crystal & space group & theory & interband part of Im ε(ω) at a photon energy of 0.75 eV \\
\hline
MnIrO$_4$ & Cmmm & ML-r²SCAN+U & 11.9 \\
Sc$_3$As$_3$AlSi$_2$ & P$\bar{6}$2m & ML-r²SCAN & 24.3 \\